Predictions of a model fitted to DFT

| formula | space group | system | theory | result |
|---|---|---|---|---|
| HfNi2Ge2 | I4/mmm | (112) face | ML-RPBE | adsorption energy of O by RPBE -0.70 eV |
| Hg2Np2S | R-3m | (01-15) surface | an ML model of the study of adsorption in HSE06+D4 (starting from r2SCAN+rVV10's structures) | adsorption energy of CO by HSE06+D4 -1.06 eV |
| BaZr3O9 | P21/m | (001) face | an ML model of the study of adsorption in HSE06+D4 (starting from r2SCAN+rVV10's structures) | adsorption energy of S by HSE06+D4 0.66 eV |
| Li5SiP3 | C2/c | (100) surface | an ML model of the study of adsorption in HSE06 (starting from r2SCAN's structures) | adsorption energy of S by HSE06 -0.68 eV |
| BaSb2O(BO3)2 | Cmcm | (170) face | ML-RPBE | adsorption energy of N by RPBE 2.50 eV |
| CaRhBe | P4/nmm | (001) face | an ML model of the study of adsorption in HSE06+D4 (starting from r2SCAN+rVV10's structures) | adsorption energy of O by HSE06+D4 -1.75 eV |
| ScCrN2 | R-3m | (10-14) face | ML-RPBE | adsorption energy of C by RPBE 3.68 eV |
| Y4Mn3SbAs3 | Pm-3m | (310) face | ML-r2SCAN | adsorption energy of NH3 by r2SCAN -1.21 eV |